compound  space group  method  estimated gap slope with log volume [eV]
Gd18Ge2Pb4Ru3S42  P6_3  ML-r²SCAN  0.42